Wherever a method is named below, the value is a machine-learned estimate of what it would give, not a calculation or measurement. Some random noise has been added.

Estimated binding energy (positive if they attract) (between neutral defects) for Cl on O's site next to interstitial Li in ceria (CeO2) (Fm-3m) (ML-hybrid DFT (HSE06)): 0.4 eV.
ML-hybrid DFT (HSE06) association energy (energy released on pairing, with all species neutral) for the nearest-neighbour configuration of an adsorbed Nb atom and Ca on the Te sublattice in 1L-MoTe2: 0.7 eV.
The table lists the ML-hybrid DFT (HSE06) binding energy Eb for neutral defects (energy released on pairing) for the Cl–Na complex (Cl(i)–Na(B)) in h-BN (#194) as 2.2 eV.
This section concerns As on Ge's site next to Cr on Ge's site in rutile GeO2 (P42/mnm), whose E<sub>bind</sub> (positive if bound) for neutral defects in ML-hybrid DFT (HSE06) is 2.9 eV.
ML-hybrid DFT (HSE06) | an O–Sn defect pair (OF–SnCa) in fluorite CaF2 | E_bind (neutral defects, positive = bound) | 6.7 eV
Modelling V_{N}-La_{B} in hexagonal BN with ML-hybrid DFT (HSE06), one finds that the binding energy (positive if they attract) (between neutral defects) is 3.4 eV.
Applied to interstitial Cr next to interstitial Sc in cubic Sc2O3 (Ia-3), ML-hybrid DFT (HSE06) gives the binding energy (positive if they attract) (between neutral defects) as -0.5 eV.
This section concerns a complex of a Sb-for-P substitution and an As-for-P substitution (Sb$_\text{P}$–As$_\text{P}$) in zinc-blende gallium phosphide, whose binding energy of the complex (neutral defects, > 0 is attractive) in ML-hybrid DFT (HSE06) is 0.24 eV.
Note on substitutional S on the Mo site and the V_Te defect in adjacent positions in the 1L-MoTe2 lattice: binding energy (energy released when two neutral defects form a neutral pair) with ML-hybrid DFT (HSE06) is 2.6 eV.
In the ML-hybrid DFT (HSE06) description of a C-on-N substitution complexed with an interstitial W atom in boron nitride (F-43m), the Eb (neutral defects, > 0 is attractive) is 4.5 eV.
Property: binding energy of the complex (neutral defects, positive means attraction); system: Mn on Ga's site next to interstitial Pt in wurtzite GaN (P63mc); ML-hybrid DFT (HSE06) value: about 1.9 eV.
